Estimates for ideal, clean interfaces

compound & method & remark & ideal work of separation [J m⁻²] \\
\hline
Fd-3m NdMg2(111) on I4/mmm OsAl2(001) & surrogate r2SCAN+rVV10 & this method failed a lab check: work of separation & 2.57 \\
CoAl(100) with a NiSi$_2$(110) overlayer & surrogate r2SCAN+rVV10 & - & 4.85 \\
GaAs(110) with a Zr$_3$Te(110) overlayer & surrogate r2SCAN+rVV10 & this method failed a lab check: work of separation & 3.26 \\
HfN(100) with a Mg(0001) overlayer & surrogate r2SCAN+rVV10 & - & 1.34 \\
Y$_3$Ge$_5$(010) with an Al(111) overlayer & surrogate r2SCAN+rVV10 & - & 1.52 \\
Ta(110)/Y-terminated YB$_2$(0001) & surrogate r2SCAN+rVV10 & this method has passed no lab check, and failed one on pairs that react & 2.85 \\
P-3m1 Ag2F(01-11) on Cm B4C(010) & surrogate r2SCAN+rVV10 & this method failed a lab check: work of separation & 3.23 \\
Cmcm ScGe2(010) on P21/m Ir4Si5(001) & surrogate r2SCAN+rVV10 & - & 2.95 \\
Hf$_3$Ge(110) with a NbIr$_3$(110) overlayer & surrogate r2SCAN+rVV10 & - & 6.39 \\
AgIn$_5$Se$_8$(001) with a LuMg(100) overlayer & surrogate r2SCAN+rVV10 & this method failed a lab check: work of separation & 2.99 \\
Fm-3m Au(110) on P4/mmm CoPt(101) & surrogate r2SCAN+rVV10 & - & 2.61 \\
Pt$_3$Sn(111)/anatase-structured TiO$_2$(101) & surrogate r2SCAN+rVV10 & this method failed a lab check: a work of adhesion's change between two substrates & 0.74 \\
Ba(110)/Pd$_2$Si(11$\bar{2}$1) & surrogate r2SCAN+rVV10 & this method has passed no lab check, and failed one on pairs that react & 2.06 \\
ScPt$_3$(100) with a Pt$_3$Ge(101) overlayer & surrogate r2SCAN+rVV10 & - & 3.79 \\
Si(100) with a SiGe(110) overlayer & surrogate r2SCAN+rVV10 & - & 2.67 \\
P21/m Nb2Se3(10-1) on Pm-3m MgAg(100) & surrogate r2SCAN+rVV10 & - & 1.29 \\
Pd$_7$Se$_2$(10$\bar{1}$) with an YGa$_2$(10$\bar{1}$1) overlayer & surrogate r2SCAN+rVV10 & - & 2.98 \\
I4/mmm MoSi2(001) on P42/m PdS(001) & surrogate r2SCAN+rVV10 & this method failed a lab check: work of separation & 2.21 \\
tetragonal BaTiO$_3$(100) with a SrGa$_4$(112) overlayer & surrogate r2SCAN+rVV10 & this method failed a lab check: work of separation & 1.1 \\
P63/m Nb3Se4(10-10) on R3m Sb2TeSe2(0001) & surrogate r2SCAN+rVV10 & this method failed a lab check: work of separation & 0.74 \\
Pt$_2$Si(112) with an AcH$_2$(111) overlayer & surrogate r2SCAN+rVV10 & - & 2.45 \\
RuP$_2$(010) with an AuZn(111) overlayer & surrogate r2SCAN+rVV10 & this method failed a lab check: work of separation & 1.82 \\
Ti(0001)/Si-terminated Mo$_3$Si(110) & surrogate r2SCAN+rVV10 & this method has passed no lab check, and failed one on pairs that react & 4.66 \\
Pt$_2$Si$_3$(0001) with a Nb(111) overlayer & surrogate r2SCAN+rVV10 & - & 4.4 \\